Estimated by a model fitted to DFT

## In2O3, +3 state of the interstitial Mo atom, bixbyite
ML-estimated r2SCAN results
migration barrier: 1.74 eV

## Hf0.5Zr0.5O2 in hafnia's polar orthorhombic form, with Hf and Zr in alternate (001) planes, Se_int(+2)
ML-estimated HSE06 results
rate-limiting migration barrier: 1.54 eV

## germanium (No. 227), vacancy-mediated vanadium diffusion on the Ge sublattice, diamond-cubic, charge state -1
surrogate r²SCAN results
migration barrier: 1.46 eV

## InP (F-43m), vacancy-assisted S on P sites (with V_P) carrying total charge -2, zinc-blende
surrogate r2SCAN results
migration enthalpy: 2.28 eV

## W (Im-3m), O hopping via vacancies, bcc, on W's site, paired with a vacancy of W
ML-r2SCAN results
migration barrier: 1.74 eV

## wurtzite BeO, 0 state of interstitially diffusing Ta
surrogate HSE06 results
migration barrier: 1.86 eV

## θ-Al2O3, Te_O bound to a nearest-neighbour O vacancy [+2]
ML-r2SCAN results
energy barrier for diffusion (excluding formation): 3.02 eV

## Si (Fd-3m), migration of interstitial Cl, diamond-cubic, charge -1
ML-predicted r2SCAN results
energy barrier for diffusion (excluding formation): 1.11 eV

## GeO2 (P3121), interstitial Co in charge state +3, α-quartz
ML-predicted HSE06 results
diffusion barrier: 0.44 eV

## BAs (F-43m), diffusing Ru interstitials in the 0 charge state, zinc-blende
estimated r2SCAN results
activation energy for migration: 1.81 eV

## HfSiO4 (I41/amd), As migration by the vacancy mechanism, zircon-type, on O's site, paired with a vacancy of O, charge -1
surrogate r2SCAN results
migration barrier: 4.02 eV

## La2O3 (P-3m1), +2 state of Sn_i, hexagonal
ML-estimated r2SCAN results
kinetic barrier to long-range diffusion: 1.25 eV

## Al (Fm-3m), Li hopping via vacancies, fcc, on Al's site, paired with a vacancy of Al
ML-predicted r2SCAN results
activation energy for migration: 0.74 eV

## Sc2O3 (Ia-3), vanadium migration by the interstitial mechanism, bixbyite, charge +2
ML-r²SCAN results
migration barrier: 2.29 eV

## YOF (R-3m), Sb(i)(+5), rhombohedral
ML-predicted HSE06 results
migration barrier: 2.85 eV

## GaAs (F-43m), Fe(Ga) diffusing via V(Ga) [-3], zinc-blende
surrogate r2SCAN results
hopping barrier for long-range diffusion: 1.96 eV